formula; method; remark; formation energy [eV/atom]
glassy AlSiOxNy (Al:Si = 54:46, O:N = 60:40); ML-DFT-r2SCAN; a learned potential made the glass; -2.21
glassy SiAlTiOxNy (Si:Al:Ti = 72:19:9, O:N = 79:21); ML-DFT-r2SCAN; a learned potential made the glass; -2.50
glassy TeScTiOxNy (Te:Sc:Ti = 84:8:8, O:N = 61:39); ML-DFT-r2SCAN; a learned potential made the glass; -1.14
glassy Sc0.45Ta0.37Ti0.18O1.96; ML-DFT-r2SCAN; a learned potential made the glass; -3.10
amorphous As53Al29Sc18 oxynitride with 20% N; ML-DFT-r2SCAN; a learned potential made the glass; -2.24
amorphous Ge27Sb12Te44S17; ML-r2SCAN+D3; a learned potential made the glass; -0.04
glassy Ge0.16As0.41Te0.37Se0.06; ML-r2SCAN+D3; a learned potential made the glass; 0.09
glassy As0.05Sb0.27Te0.68; ML-r2SCAN+D3; a learned potential made the glass; 0.03
glassy Si0.62Sr0.3La0.08O1.66; ML-DFT-r2SCAN; a learned potential made the glass; -3.13
glassy Sr0.44Y0.34Si0.22O1.39; ML-DFT-r2SCAN; a learned potential made the glass; -3.34
glassy SiTaOxNy (Si:Ta = 83:17, O:N = 72:28); ML-DFT-r2SCAN; a learned potential made the glass; -2.28
amorphous As15Si16Se48Te21; ML-r2SCAN+D3; a learned potential made the glass; -0.14
glassy Ge0.43Si0.08S0.49; ML-r2SCAN+D3; a learned potential made the glass; -0.23
amorphous Al70As30 oxynitride with 36% N; ML-DFT-r2SCAN; a learned potential made the glass; -2.12
amorphous Al45Si42Y13 oxide; ML-DFT-r2SCAN; a learned potential made the glass; -3.12
amorphous As49Si5Se46; ML-r2SCAN+D3; a learned potential made the glass; -0.04